Estimated by a model fitted to DFT

We ran surrogate r²SCAN+rVV10 on Pmmn CuTe(001) on Fm-3m Cu(110) and found that its interfacial work of separation is 1.2 J/m2. When CaGe2O5(010) (P-1) grown on Bi2OS2(001) (P4/nmm) is calculated with surrogate r²SCAN+rVV10, the interfacial work of separation is 0.5 J/m2. We ran surrogate r²SCAN+rVV10 on BaNbO3(100) (Pm-3m) grown on Zr2InN(0001) (P6_3/mmc) and found that its interfacial work of separation is 2.8 J/m2. When P-62m TaN(11-20) on P63/mmc AuSn(10-10) is calculated with surrogate r²SCAN+rVV10, the interfacial work of separation is 1.2 J/m2. When ScVO4(101) (I4_1/amd) grown on ZnS(110) (F-43m) is calculated with surrogate r²SCAN+rVV10, the interfacial work of separation is 0.6 J/m2. When Rb2Te(110) (Fm-3m) grown on Cu2CdSiTe4(001) (I-42m) is calculated with surrogate r²SCAN+rVV10, the interfacial work of separation is 0.4 J/m2. When C2/c ZrMo2O8(20-1) on I-42m Cu2HgGeS4(001) is calculated with surrogate r²SCAN+rVV10, the interfacial work of separation is 0.4 J/m2. We ran surrogate r²SCAN+rVV10 on Fm-3m Ag(100) on R-3m Ti8C5(01-12) and found that its interfacial work of separation is 2.1 J/m2. When TiRu(110) (Pm-3m) grown on Y5Ge3(0001) (P6_3/mcm) is calculated with surrogate r²SCAN+rVV10, the interfacial work of separation is 3 J/m2. When LaGa2(10-11) (P6/mmm) grown on PtTe2(0001) (P-3m1) is calculated with surrogate r²SCAN+rVV10, the interfacial work of separation is 1.1 J/m2. We ran surrogate r²SCAN+rVV10 on TiO(001) (C2/m) grown on Bi2O2S(021) (Pnnm) (remark: this method failed a lab check: work of separation) and found that its interfacial work of separation is 1.8 J/m2. We ran surrogate r²SCAN+rVV10 on Zr5Al3C(10-10) (P6_3/mcm) grown on GaP(100) (F-43m) (remark: this method failed a lab check: work of separation) and found that its interfacial work of separation is 2.5 J/m2.